At the ML-r²SCAN and r²SCAN+rVV10 level, Cs2MgSnS4 (I-4) shows an ε(0) of 7.
At the ML model of the study of a defect (r²SCAN, against HSE06's band edges) level, K in an interstitial position (K_{i}) in ordered Mg0.125Zn0.875O (Cm) (remark: further charges may be stable) shows an E_form (mid-gap Fermi level, growth conditions favoring the defect) of 3.0 eV.
At the ML-r²SCAN+rVV10 level, a ZnS (110) [F-43m]/Cu2O (111) [Pn-3m] stack (remark: this method failed a lab check) shows a work of separation per unit area of 0.9 J m-2.
At the ML-r2SCAN meta-GGA level, the (010) surface of BCo2Mn (Immm) shows a surface energy γ of 2.2 J m-2.